Estimates for ideal, clean interfaces

When cubic FeNi3(100) deposited on monoclinic As2Te3(201) is calculated with surrogate r²SCAN+rVV10 (remark: this method failed a lab check: work of separation), the work of separation is 2.55 J/m².
We ran surrogate r²SCAN+rVV10 on cubic Li2Te(111) deposited on trigonal La2O3(01-11) and found that its work of separation is 0.68 J/m².